Crystal	Theory	Unrelaxed work of separation W_sep [J/m2]
monolayer WSi2N4 on Zr(0001)	ML-r2SCAN+rVV10	0.79